Crystal & Symmetry & Case & Method & Remark & Result \\
\hline
Cu21Fe16Ca3F16 & Amm2 & - & ML-r2SCAN meta-GGA & - & estimated band gap Eg 0.0 eV \\
amorphous SiCN:H (43 at.% Si, 21 at.% C, 27 at.% N and 9 at.% H, 2.233 g/cm3) & - & - & ML-r2SCAN+rVV10 & a learned potential made the glass & Young modulus 153 GPa \\
Ag2BaSnSe4 (010) on top of TaON (100) & - & - & ML-r2SCAN+rVV10 with HSE06 band edges & - & hole barrier from Ag2BaSnSe4 into TaON 2.5 eV \\
ErPt2/GaAs (110) metal-semiconductor junction & - & - & ML-r2SCAN with HSE06 band edges & this method failed a lab check; 4f levels left out & barrier height ΦBn 0.6 eV \\
H in the W matrix (T = 750 K) & - & - & ML-r2SCAN meta-GGA & - & free energy of grain boundary segregation -1.4 eV \\
Ca0.5Pb0.5HfO3/Ba0.5Ca0.5ZrO3 heterojunction grown on AgNbO3(001) & - & - & an ML model of a dielectric-dependent hybrid + SOC & this method failed a lab check & hole barrier from Ca0.5Pb0.5HfO3 into Ba0.5Ca0.5ZrO3 1.6 eV \\
O in the Al matrix (T = 400 K) & - & - & ML-r2SCAN meta-GGA & - & free energy of grain boundary segregation -0.4 eV \\
amorphous Zn–Ta–Si–O (18.3 at.% Zn, 12.3 at.% Ta, 6.7 at.% Si and 62.6 at.% O) & - & - & an ML model of a learned potential & - & density ρ 5.2 g/cm³ \\
Pt (111) in contact with Ti-terminated Ti5Si3 (0001) & - & - & ML-r2SCAN+rVV10 & this method failed a lab check & interfacial cleavage energy 5.2 J/m2 \\
ZnF2 (100) covered by Pd5B2 (100), lattice match 2 & - & - & ML-r2SCAN+rVV10 & this method failed a lab check & work of separation (WoS) 0.8 J/m2 \\
Al2GaCu3O6 & P-3m1 & - & ML-r2SCAN meta-GGA & - & electronic part of the relative permittivity at the r²SCAN level 5.4 \\
InBaN(110) surface & C2/m & - & ML-RPBE & - & adsorption energy of atomic nitrogen at the GGA-RPBE level 0.7 eV \\
AgNbO3/BiGaO3 heterojunction grown on K0.5Na0.5TaO3(001) & - & - & an ML model of a dielectric-dependent hybrid + SOC & this method failed a lab check & hole barrier from AgNbO3 into BiGaO3 -0.1 eV \\
Po6Mo6Rh4S9Cl5 & Pm & - & ML-GW (G0W0 from r2SCAN) & - & estimated band gap Eg 0.6 eV \\
K2Sr3Br8 & C2 & (010) surface & ML-r2SCAN+rVV10 & - & ionisation energy 6.6 eV \\
Mo2C/GaAs (110) metal-semiconductor junction & - & - & ML-r2SCAN meta-GGA & - & γ_int 1.7 J/m2 \\
R-3m CuCrO2(1-102) on P21/c ZrO2(11-1) & - & - & ML-r2SCAN+rVV10 with HSE06 band edges & - & hole barrier from CuCrO2 into ZrO2 2.0 eV \\
Hf2(CN2)F6 & I222 & - & ML-r2SCAN meta-GGA & - & effective mass (holes) 3.0 mₑ \\
Bi10In5Se12S8I3F2 & C2/m & - & ML-r2SCAN+rVV10 & - & effective mass (holes) 1.1 mₑ \\
amorphous Al56Bi31Te13 oxide & - & - & ML-r2SCAN+rVV10 & a learned potential made the glass & density ρ 5.6 g/cm³ \\
AlP (100) covered by LaS (100), lattice match 2 & - & - & ML-r2SCAN+rVV10 & this method failed a lab check & work of separation (WoS) 1.5 J/m2 \\
Zn3Mg3As4(130) surface & Cm & - & ML-r2SCAN meta-GGA & - & E_surf 0.6 J/m2 \\
Sn2Sr5Sb & I4/mcm & - & ML-r2SCAN meta-GGA & - & plasma frequency 0.4 eV \\
NaTa0.5Sb0.5O3/Sr0.5Pb0.5Hf0.5Ti0.5O3 heterojunction grown on PrAlO3(001) & - & - & an ML model of a dielectric-dependent hybrid + SOC & this method failed a lab check & electron barrier from NaTa0.5Sb0.5O3 into Sr0.5Pb0.5Hf0.5Ti0.5O3 -0.5 eV \\